For comparison, Nd₂Mn₁.₉₂Ti₀.₀₈Se₇ has an ML-estimated average atomic volume of 22.9 Å³.